Machine-learning estimates, not calculations

orthorhombic BaB2Se6(001) deposited on cubic zinc sulfide (110) by ML-predicted r²SCAN+rVV10 -> interfacial work of separation 0.27 J m⁻²
orthorhombic zirconium monosilicide (010) deposited on tetragonal titanium trialuminide (001) by ML-predicted r²SCAN+rVV10 -> interfacial work of separation 4.13 J m⁻²
tetragonal Th2N2Te(103) deposited on cubic boron phosphide (110) by ML-predicted r²SCAN+rVV10 -> interfacial work of separation 1.31 J m⁻²
Pnnm CrB4(001) on P3221 SiO2(10-10) by ML-predicted r²SCAN+rVV10 (remark: this method failed a lab check: work of separation) -> interfacial work of separation 2.98 J m⁻²
hexagonal dysprosium(10-10) deposited on hexagonal silicon nitride (10-10) by ML-predicted r²SCAN+rVV10 (remark: this method failed a lab check: work of separation) -> interfacial work of separation 3.57 J m⁻²
hexagonal tungsten mononitride (0001) deposited on tetragonal tin(101) by ML-predicted r²SCAN+rVV10 -> interfacial work of separation 3.29 J m⁻²
Fm-3m Cu(110) on P4/mmm CoPt(100) by ML-predicted r²SCAN+rVV10 -> interfacial work of separation 3.74 J m⁻²
orthorhombic AuSn4(010) deposited on tetragonal magnesium fluoride (100) by ML-predicted r²SCAN+rVV10 (remark: this method failed a lab check: work of separation) -> interfacial work of separation 0.26 J m⁻²
cubic cesium fluoride (110) deposited on cubic strontium zirconate (110) by ML-predicted r²SCAN+rVV10 -> interfacial work of separation 0.78 J m⁻²
P-3m1 Sb2Te(0001) on Fd-3m Ag2MoO4(111) by ML-predicted r²SCAN+rVV10 (remark: this method failed a lab check: work of separation) -> interfacial work of separation 0.66 J m⁻²
C40 niobium digermanide (0001) deposited on tetragonal zirconium dihydride (112) by ML-predicted r²SCAN+rVV10 -> interfacial work of separation 2.59 J m⁻²
C2/m NbAs2(001) on Fm-3m RbCl(110) by ML-predicted r²SCAN+rVV10 (remark: this method failed a lab check: work of separation) -> interfacial work of separation 0.59 J m⁻²
P4/mmm SrNb4O6(001) on R-3m GaGeTe(0001) by ML-predicted r²SCAN+rVV10 (remark: this method failed a lab check: work of separation) -> interfacial work of separation 0.71 J m⁻²
rhombohedral Bi4Se3(0001) deposited on tetragonal chromium dioxide (101) by ML-predicted r²SCAN+rVV10 -> interfacial work of separation 0.65 J m⁻²
hexagonal zirconium(0001) deposited on cubic lanthanum antimonide (100) by ML-predicted r²SCAN+rVV10 -> interfacial work of separation 1.97 J m⁻²
rhombohedral praseodymium aluminate (10-14) deposited on silicon carbide (110) [F-43m] by ML-predicted r²SCAN+rVV10 -> interfacial work of separation 2.86 J m⁻²